crystal & space group & system & method & result \\
\hline
NaCu2ScB2S6 & P-3 & - & ML-HSE & electronic permittivity 5.09 \\
MnTa$_4$C$_5$ & R-3m & (0001)-oriented surface & ML-r²SCAN & work function 3.71 eV \\